Machine-learning estimates, not calculations

Within ML-estimated r2SCAN+rVV10, ScRh₃ (100) on an ErMg (110) substrate is found to have a work of separation of 4.24 J/m².